According to ML-r²SCAN, RaAl4O7 in I-4 has a Debye temperature of the mean phonon frequency of 862 K.
At the ML-r²SCAN+U level, Zn2Pb3O8 in P6_3mc shows a Debye temperature of the mean phonon frequency of 586 K.
At the ML-r²SCAN level, Sc3Al2B3O12 in Ia-3d shows a Debye temperature of the mean phonon frequency of 1026 K.
At the ML-r²SCAN+rVV10 level, AgIn3P2S2 in P-4m2 shows a Debye temperature of the mean phonon frequency of 361 K.
According to ML-r²SCAN, YbCoSi2 in Cmcm has a Debye temperature of the mean phonon frequency of 417 K.
At the ML-r²SCAN level, RbNaNbOF5 in Pna2_1 shows a Debye temperature of the mean phonon frequency of 506 K.
According to ML-r²SCAN+rVV10, BaAlInSe4 in P-1 has a Debye temperature of the mean phonon frequency of 289 K.
According to ML-r²SCAN, SrNb3S6 in P6_3/mcm has a Debye temperature of the mean phonon frequency of 465 K.
At the ML-r²SCAN level, Sr3Ru4Sn13 in Pm-3n shows a Debye temperature of the mean phonon frequency of 223 K.
According to ML-r²SCAN, sodalite-type Ca4Al6O12Te has a Debye temperature of the mean phonon frequency of 793 K.
According to ML-r²SCAN+U, ZrSc2TiV2O12 in Amm2 has a Debye temperature of the mean phonon frequency of 744 K.
At the ML-r²SCAN+rVV10 level, Ba5Ca2Tm2Te4S6 in Pbcn shows a Debye temperature of the mean phonon frequency of 259 K.